Estimated by a model fitted to DFT

Compound; Space group; Case; Functional; Remark; Result
alpha-Al2O3; R-3c; C on O's site next to interstitial K; ML-predicted HSE06; shallow levels aren't counted; transition level (7+/5+) below Ec 7.45 eV
zinc-blende SiGe; -; silicon vacancy adjacent to a nickel interstitial (V_Si–Ni_i), ordered alloy; surrogate HSE06; -; pair binding energy for (V_Si–Ni_i)^- from V_Si^- + Ni_i^0 (positive means attraction) 1.16 eV
indium monophosphide; -; oxygen atom occupying a phosphorus lattice site adjacent to a tantalum atom occupying an indium lattice site (O_P–Ta_In); ML-estimated HSE06; shallow levels aren't counted; triple donor level (3+/2+) above Ev 0.29 eV
cubic Y2O3; Ia-3; Ga on O's site next to interstitial H; ML-estimated HSE06; -; pair binding energy for (Ga_O–H_i)^2- from Ga_O^- + H_i^- (positive means attraction) 0.1 eV
4H-SiC; P63mc; Ge on C's site next to Ge on Si's site; estimated HSE06; -; pair binding energy for neutral pair from neutral constituents (positive means attraction) -0.1 eV
gallium monoarsenide; -; arsenic on the gallium site adjacent to a tantalum atom occupying a gallium lattice site (As_Ga–Ta_Ga); ML-predicted HSE06; shallow levels aren't counted; double donor level (2+/+) above Ev 0.64 eV
beta-gallium sesquioxide; -; germanium atom occupying a gallium lattice site adjacent to a phosphorus atom occupying a gallium lattice site (Ge_Ga–P_Ga); estimated HSE06; -; pair binding energy for Fermi energy at the conduction band edge (positive means attraction) 0.19 eV
gallium mononitride; -; beryllium atom occupying a gallium lattice site adjacent to a chlorine interstitial (Be_Ga–Cl_i); estimated HSE06; shallow levels aren't counted; donor level (+/0) above Ev 0.13 eV
hexagonal La2O3; P-3m1; vacancy of O next to interstitial K; ML-predicted HSE06; shallow levels aren't counted; double acceptor level (-/2-) above Ev 5.27 eV
ZnTe; F-43m; N migration by the interstitial mechanism, zinc-blende, charge -3; estimated HSE06; -; migration barrier 1.39 eV
germanium; -; substitutional lanthanum atom adjacent to a fluorine interstitial (La_Ge–F_i); ML-HSE06; shallow levels aren't counted; acceptor level (0/-) above Ev 0.55 eV
boron nitride; F-43m; nitrogen vacancy adjacent to a fluorine interstitial (V_N–F_i); surrogate HSE06; -; pair binding energy for (V_N–F_i)^0 from V_N^+ + F_i^- (positive means attraction) 3.24 eV